Estimated by a model fitted to DFT

surrogate r²SCAN+rVV10 gives perovskite Ti3AlC (110) on a vacancy-ordered double perovskite Cs2ZrCl6 (110) substrate (remark: this method failed a lab check: work of separation) a separation work of 1.1 J m⁻².

surrogate r²SCAN+rVV10 predicts that hexagonal V2AlC (0001) on a hexagonal NiAs (10-10) substrate has a separation work of 3.68 J m⁻².

surrogate r²SCAN+rVV10 predicts that fcc Pd (100) on a hexagonal Ti (10-10) substrate has a separation work of 5.47 J m⁻².

surrogate r²SCAN+rVV10 gives tetragonal CuAl2 (101) on an orthorhombic YGe (111) substrate a separation work of 1.97 J m⁻².

surrogate r²SCAN+rVV10 predicts that cubic CeO2 (111) on a cubic Tl2PtCl6 (111) substrate has a separation work of 0.52 J m⁻².

surrogate r²SCAN+rVV10 gives tetragonal W5Si3 (100) on a trigonal Ti6O (10-10) substrate a separation work of 5.17 J m⁻².

surrogate r²SCAN+rVV10 predicts that I41/a SrZnF4(001) on I41/amd TiO2(112) has a separation work of 1.48 J m⁻².

surrogate r²SCAN+rVV10 gives tetragonal Hf3Te2 (001) on a zinc-blende ZnTe (100) substrate (remark: this method failed a lab check: work of separation) a separation work of 0.28 J m⁻².

surrogate r²SCAN+rVV10 gives orthorhombic Pd3B (001) on a η′-Cu6Sn5 (001) substrate a separation work of 2.76 J m⁻².

surrogate r²SCAN+rVV10 predicts that Ima2 Ba2In2O5(100) on Fmmm Cs2P3(111) has a separation work of 0.98 J m⁻².

surrogate r²SCAN+rVV10 gives rhombohedral CaCO3 (0001) on a hexagonal Na3P (10-10) substrate a separation work of 0.7 J m⁻².

surrogate r²SCAN+rVV10 gives hexagonal GaN (11-20) on an orthorhombic Na2PtO2 (001) substrate a separation work of 0.88 J m⁻².

surrogate r²SCAN+rVV10 predicts that fluorite-type HgF2 (100) on a trigonal AgScSe2 (10-12) substrate has a separation work of 1.43 J m⁻².

surrogate r²SCAN+rVV10 gives Pm-3m HfRu(100) on Cmcm CaSO4(010) (remark: this method failed a lab check: work of separation) a separation work of 0.74 J m⁻².

surrogate r²SCAN+rVV10 predicts that cubic Sc3InN (100) on a rhombohedral Bi3Se4 (0001) substrate has a separation work of 2.68 J m⁻².

surrogate r²SCAN+rVV10 gives Pb (001)/HfSiO4 (100) (remark: this method failed a lab check: a work of adhesion's change between two substrates) an ideal work of separation (W_sep) of 0.42 J m⁻².